Machine-learning estimates, not calculations

We ran ML-HSE06 on substitutional Si on the Zr site and the H_i defect side by side in monoclinic ZrO2 and found that its association energy for Si_Zr(0) + H_i(-1) → Si_Zr–H_i(-1) is 1.48 eV.

We ran ML-predicted HSE06 on Be at an interstitial site in the first coordination shell of the F_N substitutional defect in h-BN in P63/mmc and found that its pair binding energy at total charge +2 is 1.01 eV.

When Ta in interstitial configuration in the +3 charge state in litharge-type SnO is calculated with estimated r2SCAN, the diffusion barrier is 1.01 eV.

We ran ML-HSE06 on substitutional Ba on the Ge sublattice next to the Ge vacancy in α-quartz GeO2 in P3121 and found that its defect-pair binding energy for Ba_Ge(-2) + v_Ge(-1) → Ba_Ge–v_Ge(-3) is 2.29 eV.